Surrogate-model predictions

compound	functional	remark	result
Pm-3m LuMg(100) on P4/nmm ZrSiS(001)	estimated r2SCAN+rVV10	-	separation work 2.4 J m-2
P4/mmm PdHg(110) on R-3m RbHoSe2(0001)	estimated r2SCAN+rVV10	this method failed a lab check: work of separation	separation work 0.4 J m-2
NbSe3(001) (P21/m) on top of Ca3VN3(100) (Cmcm)	estimated r2SCAN+rVV10	this method failed a lab check: work of separation	separation work 1.1 J m-2
W(110) (Im-3m) on top of MgF2(110) (P42/mnm)	estimated r2SCAN+rVV10	this method failed a lab check: work of separation	separation work 0.7 J m-2
PtSe2(0001) (P-3m1) on top of Ba2ZnO3(001) (C2/c)	estimated r2SCAN+rVV10	this method failed a lab check: work of separation	separation work 0.5 J m-2
Ag2BaGeS4(100) (I-42m) on top of PbI2(0001) (P63mc) [4H polytype]	estimated r2SCAN+rVV10	-	separation work 0.2 J m-2
R-3m PtCoO2(0001) on P63/mmc Mg(10-10)	estimated r2SCAN+rVV10	-	separation work 4.5 J m-2
ScNiSb(110) (F-43m) on top of HfSe3(001) (P21/m)	estimated r2SCAN+rVV10	-	separation work 1.1 J m-2
MnSb(10-11) (P63/mmc) on top of Ti2N(110) (P42/mnm)	estimated r2SCAN+rVV10	-	separation work 3.3 J m-2
CuAu(101)–BeO(10−10) interface	estimated r2SCAN+rVV10	this method failed a lab check: a work of adhesion's change between two substrates	ideal work of separation (W_sep) 0.5 J m-2
I-42m Cu2CdSnS4(001) on Cmcm AgCuS(110)	estimated r2SCAN+rVV10	-	separation work 0.6 J m-2
I4/mcm W5Si3(101) on R-3 MgPdF6(01-12)	estimated r2SCAN+rVV10	this method failed a lab check: work of separation	separation work 4.5 J m-2
TlInS2(0001) (P63/mmc) on top of GaSe(0001) (P-6m2)	estimated r2SCAN+rVV10	-	separation work 0.2 J m-2
Fm-3m Rh(111) on Fd-3m YPt2(100)	estimated r2SCAN+rVV10	-	separation work 3.7 J m-2
Be(0001) on HfO2(001) (tetragonal zirconia structure)	estimated r2SCAN+rVV10	this method failed a lab check: a work of adhesion's change between two substrates	ideal work of separation (W_sep) 0.9 J m-2
Im-3m Mo(110) on I4/mmm Y2BiO2(103)	estimated r2SCAN+rVV10	-	separation work 2.2 J m-2
P42/mnm IrO2(100) on F-43m DyNiSb(110)	estimated r2SCAN+rVV10	this method failed a lab check: work of separation	separation work 3.4 J m-2
In(110) (I4/mmm) on top of CuAlTe2(110) (I-42d)	estimated r2SCAN+rVV10	this method failed a lab check: work of separation	separation work 0.7 J m-2
P-6m2 WC(11-20) on Fm-3m Ba2MgWO6(111)	estimated r2SCAN+rVV10	this method failed a lab check: work of separation	separation work 2.3 J m-2
HfB2(10-11) (P6/mmm) on top of MoSi2(110) (I4/mmm)	estimated r2SCAN+rVV10	-	separation work 3.8 J m-2
LaCd(110) (Pm-3m) on top of NdS(100) (Fm-3m)	estimated r2SCAN+rVV10	-	separation work 1.1 J m-2
Pt2Ge(11-21) (P-62m) on top of VH2(111) (Fm-3m)	estimated r2SCAN+rVV10	-	separation work 2.3 J m-2
Zr5Al3C(10-10) (P63/mcm) on top of ScPd3(110) (Pm-3m)	estimated r2SCAN+rVV10	-	separation work 3.9 J m-2
Ca2AsI(10-14) (R-3m) on top of NaCl(100) (Fm-3m)	estimated r2SCAN+rVV10	-	separation work 0.3 J m-2